Q: What does ML-DFT-r2SCAN give for the ScPd2Ga/InGaAs2 (001) contact?
A: The interfacial energy σ is 0.4 J m⁻².